Approximate values from a learned model (not calculations)

ML-r2SCAN meta-GGA run on a-Si-Sr-Al-B-O (cation ratio Si:Sr:Al:B = 52:27:12:9) (remark: a learned potential made the glass) finished: static dielectric constant = 6.99
ML-r2SCAN meta-GGA run on a-Al-Zn-Ca-O (cation ratio Al:Zn:Ca = 66:20:14) (remark: a learned potential made the glass) finished: static dielectric constant = 9.7
ML-r2SCAN meta-GGA run on amorphous Hf70In22Si8 oxide (remark: a learned potential made the glass) finished: static dielectric constant = 17.0
ML-r2SCAN meta-GGA run on amorphous tantalum-germanium-tellurium-selenium (14 at.% Ta, 6 at.% Ge, 61 at.% Te and 19 at.% Se) (remark: a learned potential made the glass) finished: static dielectric constant = 24.4
ML-r2SCAN meta-GGA run on a-Hf-Ba-O (cation ratio Hf:Ba = 66:34) (remark: a learned potential made the glass) finished: static dielectric constant = 16.1
ML-r2SCAN meta-GGA run on amorphous B56Sn44 oxide (remark: a learned potential made the glass) finished: static dielectric constant = 8.7
ML-r2SCAN meta-GGA run on amorphous aluminum-tellurium-selenium (39 at.% Al, 40 at.% Te and 21 at.% Se) (remark: a learned potential made the glass) finished: static dielectric constant = 11.2
ML-r2SCAN meta-GGA run on a-W₁₃.₉Si₁₁.₅Al₅.₆O₆₀.₇N₈.₃ (remark: a learned potential made the glass) finished: static dielectric constant = 7.30
ML-r2SCAN meta-GGA run on amorphous indium-silicon-tellurium-sulfur (57 at.% In, 12 at.% Si, 9 at.% Te and 22 at.% S) (remark: a learned potential made the glass) finished: static dielectric constant = 26.4
ML-r2SCAN meta-GGA run on amorphous La64Ta36 oxide (remark: a learned potential made the glass) finished: static dielectric constant = 22.6
ML-r2SCAN meta-GGA run on a-Si-In-O (cation ratio Si:In = 53:47) (remark: a learned potential made the glass) finished: static dielectric constant = 8.8
ML-r2SCAN meta-GGA run on a-Zn-In-Sr-O (cation ratio Zn:In:Sr = 62:22:16) (remark: a learned potential made the glass) finished: static dielectric constant = 13.3
ML-r2SCAN meta-GGA run on a-(Hf₀.₅₈Ti₀.₄₂)O₂ (remark: a learned potential made the glass) finished: static dielectric constant = 22.8
ML-r2SCAN meta-GGA run on amorphous Sb38Zn36Ga26 oxide (remark: a learned potential made the glass) finished: static dielectric constant = 13.7
ML-r2SCAN meta-GGA run on amorphous Ge13Si12Te75 (remark: a learned potential made the glass) finished: static dielectric constant = 20.7
ML-r2SCAN meta-GGA run on amorphous Mo72Nb15Si13 oxide (remark: a learned potential made the glass) finished: static dielectric constant = 12.4
ML-r2SCAN meta-GGA run on amorphous phosphorus-nitrogen-hydrogen (50 at.% P, 37 at.% N and 13 at.% H, density 2.402 g/cm³) (remark: a learned potential made the glass) finished: static dielectric constant = 9.3
ML-r2SCAN meta-GGA run on a-Y₁₉.₄B₁₅.₄Zr₅.₇O₅₁.₈N₇.₇ (remark: a learned potential made the glass) finished: static dielectric constant = 14.9
ML-r2SCAN meta-GGA run on a-Si₁₅.₅La₁₄.₇Al₁₀.₆O₃₉N₂₀.₁ (remark: a learned potential made the glass) finished: static dielectric constant = 14.9
ML-r2SCAN meta-GGA run on amorphous Al70Sc30 oxide (remark: a learned potential made the glass) finished: static dielectric constant = 11.7
ML-r2SCAN meta-GGA run on a-Ti-Bi-Ta-O (cation ratio Ti:Bi:Ta = 53:36:11) (remark: a learned potential made the glass) finished: static dielectric constant = 30.2
ML-r2SCAN meta-GGA run on amorphous Bi72Nb28 oxide (remark: a learned potential made the glass) finished: static dielectric constant = 29.3
ML-r2SCAN meta-GGA run on amorphous Si57La27Ti16 oxynitride with 29% N (remark: a learned potential made the glass) finished: static dielectric constant = 14.1
ML-r2SCAN meta-GGA run on amorphous Te50B23Mg15Si12 oxynitride with 6% N (remark: a learned potential made the glass) finished: static dielectric constant = 12.3